Machine-learning estimates, not calculations

When the Pd–Sr complex (Pd$_\text{Si}$–Sr$_\text{Si}$) in diamond cubic elemental silicon is calculated with ML-estimated hybrid DFT (HSE06) (remark: shallow levels aren't counted), the (1-/2-) level's depth below the conduction band minimum is 0.07 eV.
We ran ML-estimated DFT (r2SCAN) on the Li–vacancy pair moving on the Ga sublattice in gallium mononitride (#186) (wurtzite, net charge -5) and found that its migration barrier is 1.88 eV.
We ran ML-hybrid DFT (HSE06) on Si on Al's site next to Sn on Al's site in wurtzite AlN (P63mc) and found that its pair binding energy for neutral defects (positive = bound) is 2.07 eV.
When the Be–Cl complex (Be$_\text{C}$–Cl$_\text{C}$) in carbon (#227) is calculated with surrogate hybrid DFT (HSE06), the pair binding energy for neutral defects (positive = bound) is 8.24 eV.
When the vacancy–F complex (v$_\text{B}$–F$_\text{i}$) in cubic boron nitride is calculated with ML-predicted hybrid DFT (HSE06), the pair binding energy for E$_{F}$ = E$_{v}$ + E$_{g}$/2 (positive = bound) is 2.64 eV.
We ran estimated DFT (r2SCAN) on Pt migration by the interstitial mechanism in InP (F-43m) (zinc-blende, charge +1) and found that its migration barrier is 0.65 eV.
When the N–Be complex (N$_\text{O}$–Be$_\text{i}$) in o-hafnium(IV) oxide (#29) is calculated with ML-hybrid DFT (HSE06), the pair binding energy for (N$_\text{O}$-Be$_\text{i}$)$^{7+}$ from N$_\text{O}^{5+}$ + Be$_\text{i}^{2+}$ (positive = bound) is -1.09 eV.
We ran ML-hybrid DFT (HSE06) on the Al–K complex (Al$_\text{Si}$–K$_\text{i}$) in disilicon dinitride oxide (#36) (remark: shallow levels aren't counted) and found that its (0/2-) level's depth below the conduction band minimum is 0.63 eV.
We ran ML-predicted DFT (r2SCAN) on the Mg–vacancy pair moving on the Zn sublattice in zinc telluride (#216) (zinc-blende, doubly negative) and found that its migration barrier is 1.29 eV.
When the N–vacancy pair moving on the O sublattice in hafnium(IV) silicate (#141) (zircon-type, net charge 0) is calculated with ML-estimated DFT (r2SCAN), the migration barrier is 3.14 eV.
We ran estimated DFT (r2SCAN) on the I–vacancy pair moving on the As sublattice in gallium monoarsenide (#216) (zinc-blende, triply positive) and found that its migration barrier is 2.61 eV.
We ran surrogate hybrid DFT (HSE06) on the Au–Sn complex (Au$_\text{C}$–Sn$_\text{C}$) in 4H-carborundum (#186) (remark: shallow levels aren't counted) and found that its (2+/1+) level relative to the valence band maximum is 0.41 eV.
We ran estimated hybrid DFT (HSE06) on Lu$_\text{i}$ migration in lanthanum sesquioxide (#164) (hexagonal, triply positive) and found that its migration barrier is 1.52 eV.
We ran ML-predicted hybrid DFT (HSE06) on Br$_\text{i}$ migration in tin(II) oxide (#129) (tetragonal, triply positive) and found that its migration barrier is 1.13 eV.
When the C–Y complex (C$_\text{In}$–Y$_\text{In}$) in c-diindium trioxide is calculated with ML-predicted hybrid DFT (HSE06), the pair binding energy for (C$_\text{In}$-Y$_\text{In}$)$^{1+}$ from C$_\text{In}^{1+}$ + Y$_\text{In}^{0}$ (positive = bound) is 0.42 eV.
We ran ML-hybrid DFT (HSE06) on the C–Sc complex (C$_\text{Si}$–Sc$_\text{Si}$) in α-quartz silicon(IV) oxide and found that its pair binding energy for (C$_\text{Si}$-Sc$_\text{Si}$)$^{0}$ from C$_\text{Si}^{0}$ + Sc$_\text{Si}^{0}$ (positive = bound) is 1.47 eV.
We ran ML-hybrid DFT (HSE06) on the F–Mo complex (F$_\text{O}$–Mo$_\text{Zr}$) in monoclinic zirconium(IV) oxide (remark: shallow levels aren't counted) and found that its (0/1-) level relative to the valence band maximum is 5.1 eV.
When the Fe–F complex (Fe$_\text{Al}$–F$_\text{i}$) in sapphire (aluminum(III) oxide) is calculated with estimated hybrid DFT (HSE06) (remark: shallow levels aren't counted), the (2-/3-) level relative to the valence band maximum is 7.91 eV.
When Y migration by the vacancy mechanism in CdTe (F-43m) (zinc-blende, on Cd's site, paired with a vacancy of Cd, charge -1) is calculated with ML-predicted DFT (r2SCAN), the migration barrier is 1.56 eV.
We ran surrogate DFT (r2SCAN) on the Fe–vacancy pair moving on the Sn sublattice in tin(IV) oxide (#136) (rutile, net charge -4) and found that its migration barrier is 2.59 eV.
When interstitial Cl next to interstitial Mn in 2H-MoS2 (P63/mmc) is calculated with ML-predicted hybrid DFT (HSE06) (remark: shallow levels aren't counted), the (1+/0) level relative to the valence band maximum is 1.13 eV.
When Ta on Y's site next to Zr on Y's site in cubic Y2O3 (Ia-3) is calculated with ML-estimated hybrid DFT (HSE06) (remark: shallow levels aren't counted), the (2+/1+) level's depth below the conduction band minimum is 1.09 eV.
We ran estimated hybrid DFT (HSE06) on the Ca–Mg complex (Ca$_\text{Ga}$–Mg$_\text{Ga}$) in beta-gallium sesquioxide and found that its pair binding energy for (Ca$_\text{Ga}$-Mg$_\text{Ga}$)$^{1+}$ from Ca$_\text{Ga}^{1+}$ + Mg$_\text{Ga}^{0}$ (positive = bound) is 0.72 eV.
When S migration by the vacancy mechanism in ZrSiO4 (I41/amd) (zircon-type, on O's site, paired with a vacancy of O, charge 0) is calculated with surrogate hybrid DFT (HSE06), the migration barrier is 4.17 eV.
We ran ML-predicted DFT (r2SCAN) on Ru$_\text{i}$ migration in aluminium arsenide (#216) (zinc-blende, net charge 0) and found that its migration barrier is 1.1 eV.
When the Sc–Co complex (Sc$_\text{Ti}$–Co$_\text{i}$) in rutile (titanium(IV) oxide) is calculated with ML-predicted hybrid DFT (HSE06), the pair binding energy for (Sc$_\text{Ti}$-Co$_\text{i}$)$^{3+}$ from Sc$_\text{Ti}^{0}$ + Co$_\text{i}^{3+}$ (positive = bound) is 0.31 eV.
When the Ta–O complex (Ta$_\text{Zn}$–O$_\text{i}$) in indium gallium zinc oxide (#10) (modeled as an ordered alloy) is calculated with estimated hybrid DFT (HSE06) (remark: shallow levels aren't counted), the (1+/0) level relative to the valence band maximum is 2.95 eV.
When the Al–Ti complex (Al$_\text{Ge}$–Ti$_\text{Ge}$) in tetragonal germanium(IV) oxide is calculated with ML-hybrid DFT (HSE06), the pair binding energy for neutral defects (positive = bound) is 0.07 eV.
When the Al–Zr complex (Al$_\text{Zn}$–Zr$_\text{Zn}$) in wurtzite zinc monoxide (#186) is calculated with ML-hybrid DFT (HSE06), the pair binding energy for E$_{F}$ = E$_{v}$ + E$_{g}$/2 (positive = bound) is -0.87 eV.
When the Ca–Te complex (Ca$_\text{Hf}$–Te$_\text{O}$) in ordered Hf$_{0.5}$Zr$_{0.5}$O$_{2}$ (#7) (modeled as an ordered alloy) is calculated with ML-predicted hybrid DFT (HSE06) (remark: shallow levels aren't counted), the (2+/0) level relative to the valence band maximum is 1.74 eV.
When Cu$_\text{i}$ migration in strontium titanium trioxide (#140) (tetragonal, triply positive) is calculated with surrogate hybrid DFT (HSE06), the migration barrier is 1.84 eV.
We ran ML-estimated hybrid DFT (HSE06) on the Re–Ni complex (Re$_\text{W}$–Ni$_\text{i}$) in 2H-tungsten(IV) selenide and found that its pair binding energy for neutral defects (positive = bound) is 0.17 eV.